{"compound": "CsSn2CN3H6Br6", "space_group": "R3", "method": "ML-r2SCAN+rVV10", "hole eff. mass [m_e]": 1.3}
{"compound": "monoclinic vanadia", "space_group": "C2/c", "method": "ML-r2SCANh", "static relative permittivity": 62}
{"compound": "tetragonal GeSiTi₂Y₂", "space_group": "P4mm", "method": "ML-DFT (r2SCAN)", "Drude plasma energy ħΩ_p [eV]": 2.4}
{"compound": "monolayer TiS3 on VN(100)", "method": "ML-r2SCAN+rVV10 with HSE06 band edges", "remark": "this method failed a lab check", "electron injection barrier [eV]": 0.1}